amorphous Sn₀.₈₄Zr₀.₁₆O₂ by ML-DFT-r2SCAN (remark: a learned potential made the glass) -> static dielectric constant 15.6
amorphous Ta89Te11 oxide by ML-DFT-r2SCAN (remark: a learned potential made the glass) -> static dielectric constant 19.5
non-crystalline 78.8SiO2-16.4B2O3-4.8K2O (mol%) by ML-DFT-r2SCAN (remark: a learned potential made the glass) -> static dielectric constant 4.21
amorphous Bi₀.₇Si₀.₁₈Al₀.₁₂O₁.₅₉ by ML-DFT-r2SCAN (remark: a learned potential made the glass) -> static dielectric constant 20.1
amorphous Al37H52N11 at 2.211 g/cm³ by ML-DFT-r2SCAN (remark: a learned potential made the glass) -> static dielectric constant 8.7
amorphous In₀.₈₅Sn₀.₁₅O₁.₅₇₅ by ML-DFT-r2SCAN (remark: a learned potential made the glass) -> static dielectric constant 16.0
amorphous La41Si38Pt21 oxynitride with 43% N by ML-DFT-r2SCAN (remark: a learned potential made the glass) -> static dielectric constant 18.5
amorphous Si91Ta9 oxynitride with 40% N by ML-DFT-r2SCAN (remark: a learned potential made the glass) -> static dielectric constant 6.64
amorphous Ge₄₅Hf₅Te₅₀ by ML-DFT-r2SCAN (remark: a learned potential made the glass) -> static dielectric constant 30.0
amorphous Zn59Se25W16 oxide by ML-DFT-r2SCAN (remark: a learned potential made the glass) -> static dielectric constant 11.6
amorphous Pb₃₂S₂₈Sb₃₇Ti₃ by ML-DFT-r2SCAN (remark: a learned potential made the glass) -> static dielectric constant 34.7
amorphous Ta₀.₄₇Ba₀.₂₉Ti₀.₂₄O₁.₉₄₅ by ML-DFT-r2SCAN (remark: a learned potential made the glass) -> static dielectric constant 17.5
amorphous Hf₀.₅₁Ta₀.₄₄Zr₀.₀₅OxNy (N/(N+O) = 0.41) by ML-DFT-r2SCAN (remark: a learned potential made the glass) -> static dielectric constant 24.9
amorphous Al37Ti24B20Si19 oxide by ML-DFT-r2SCAN (remark: a learned potential made the glass) -> static dielectric constant 8.2
amorphous Si₀.₇₇Ba₀.₁₃Ca₀.₁OxNy (N/(N+O) = 0.16) by ML-DFT-r2SCAN (remark: a learned potential made the glass) -> static dielectric constant 7.25
amorphous Ca₀.₄₁Si₀.₃₁B₀.₂₈O₁.₄₅ by ML-DFT-r2SCAN (remark: a learned potential made the glass) -> static dielectric constant 7.8
amorphous Ta₀.₆₃Te₀.₃₇O₂.₃₁₅ by ML-DFT-r2SCAN (remark: a learned potential made the glass) -> static dielectric constant 20.5
amorphous Zr₀.₇₆Si₀.₂₄O₂ by ML-DFT-r2SCAN (remark: a learned potential made the glass) -> static dielectric constant 17.6
amorphous As₂₆Ge₃S₂₅Te₄₆ by ML-DFT-r2SCAN (remark: a learned potential made the glass) -> static dielectric constant 19.9
amorphous Ge₀.₅₂Nb₀.₃₂Si₀.₁₆O₂.₁₆ by ML-DFT-r2SCAN (remark: a learned potential made the glass) -> static dielectric constant 8.2
amorphous Ga₀.₄₃Y₀.₃₄Al₀.₂₃O₁.₅ by ML-DFT-r2SCAN (remark: a learned potential made the glass) -> static dielectric constant 13.2
amorphous Zn₀.₈₈Hf₀.₀₇Si₀.₀₅O₁.₁₂ by ML-DFT-r2SCAN (remark: a learned potential made the glass) -> static dielectric constant 12.7
amorphous B52Si26Al22 oxide by ML-DFT-r2SCAN (remark: a learned potential made the glass) -> static dielectric constant 4.14
amorphous Si70Zn19Fe11 oxide by ML-DFT-r2SCAN (remark: a learned potential made the glass) -> static dielectric constant 5.40
amorphous Hf₀.₇₉La₀.₂₁OxNy (N/(N+O) = 0.5) by ML-DFT-r2SCAN (remark: a learned potential made the glass) -> static dielectric constant 25.0
amorphous Si₀.₅₅Al₀.₃₃Ti₀.₁₂O₁.₈₃₅ by ML-DFT-r2SCAN (remark: a learned potential made the glass) -> static dielectric constant 5.85
amorphous H₃₃N₄₀Zr₂₇ (mass density 2.366 g cm⁻³) by ML-DFT-r2SCAN (remark: a learned potential made the glass) -> static dielectric constant 17.9
amorphous Si53Mo42Mg5 oxynitride with 19% N by ML-DFT-r2SCAN (remark: a learned potential made the glass) -> static dielectric constant 8.8
amorphous N₂₁O₁₄Si₆₅ (mass density 2.220 g cm⁻³) by ML-DFT-r2SCAN (remark: a learned potential made the glass) -> static dielectric constant 11.5
amorphous Mo65Zn35 oxide by ML-DFT-r2SCAN (remark: a learned potential made the glass) -> static dielectric constant 12.5
amorphous B52Si48 oxynitride with 39% N by ML-DFT-r2SCAN (remark: a learned potential made the glass) -> static dielectric constant 4.59
amorphous Al94Mo6 oxynitride with 14% N by ML-DFT-r2SCAN (remark: a learned potential made the glass) -> static dielectric constant 9.5